Values estimated by a neural network for materials that may not exist (not first-principles results):

| crystal | functional | remark | reversible work per unit area to separate the interface into two free surfaces [J/m^2] |
|---|---|---|---|
| Ni(111) coating on B-terminated ZrB2(0001) (aluminium diboride type) | ML-r2SCAN+rVV10 | this method failed a lab check | 5.27 |
| Pd(001) coating on TiSi2(111) (C54 structure) | ML-r2SCAN+rVV10 | this method failed a lab check | 4.33 |
| Na(110) coating on VB(111) (CrB type) | ML-r2SCAN+rVV10 | this method failed a lab check | 1.40 |
| Fe(110) coating on HfO2(110) (polar orthorhombic hafnia structure) | ML-r2SCAN+rVV10 | this method failed a lab check | 2.01 |
| Cr(110) coating on Ga2O3(01−12) (corundum structure) | ML-r2SCAN+rVV10 | this method failed a lab check | 2.54 |
| V(110) coating on Ta2C(0001) (anti-CdI2 type) | ML-r2SCAN+rVV10 | this method failed a lab check | 5.54 |
| Ni(001) on RuB2(110) (ruthenium diboride structure) | ML-r2SCAN+rVV10 | this method failed a lab check | 4.60 |
| Pt3Sn(111) on B-ended Ta2B(001) (CuAl2 structure) | ML-r2SCAN+rVV10 | this method failed a lab check | 3.90 |
| La(111) coating on N-terminated Ta2N(−12−11) (ε-Fe2N type) | ML-r2SCAN+rVV10 | this method failed a lab check | 2.83 |
| W(110) coating on OsO2(110) (rutile type) | ML-r2SCAN+rVV10 | this method failed a lab check | 3.90 |
| Cu(111) coating on NbC(110) (rock salt type) | ML-r2SCAN+rVV10 | this method failed a lab check | 3.46 |
| Ir(111) on BaO(001) (rock salt structure) | ML-r2SCAN+rVV10 | this method failed a lab check | 1.04 |
| CuPd(110) coating on TiAl-terminated Ti3AlC(001) (antiperovskite type) | ML-r2SCAN+rVV10 | this method failed a lab check | 3.77 |
| Cu3Au(111) on HfSi2(101) (C49 structure) | ML-r2SCAN+rVV10 | this method failed a lab check | 2.75 |
| Al(001) coating on CaMoO4(001) (scheelite type) | ML-r2SCAN+rVV10 | this method failed a lab check | 0.85 |
| Al(111) on ZrO2(001) (baddeleyite structure) | ML-r2SCAN+rVV10 | this method failed a lab check | 1.34 |
| Sr(111) coating on MoSi2(001) (molybdenum disilicide type) | ML-r2SCAN+rVV10 | this method failed a lab check | 2.18 |
| Pt(111) coating on Y2O3(110) (bixbyite type) | ML-r2SCAN+rVV10 | this method failed a lab check | 1.56 |
| Au(001) coating on CaMoO4(112) (scheelite type) | ML-r2SCAN+rVV10 | this method failed a lab check | 0.53 |
| AgMg(110) coating on YF3(010) (β-YF3 type) | ML-r2SCAN+rVV10 | this method failed a lab check | 0.43 |
| Pd(001) coating on ScN(001) (rock salt type) | ML-r2SCAN+rVV10 | this method failed a lab check | 2.19 |
| Cd(0001) on Sr-ended SrZrO3(010) (orthorhombic perovskite structure) | ML-r2SCAN+rVV10 | this method failed a lab check | 0.66 |
| V(110) coating on Pt2Si(101) (ThH2 type) | ML-r2SCAN+rVV10 | this method failed a lab check | 4.20 |
| Nb(110) coating on Mo2N(100) (anti-anatase type) | ML-r2SCAN+rVV10 | this method failed a lab check | 4.30 |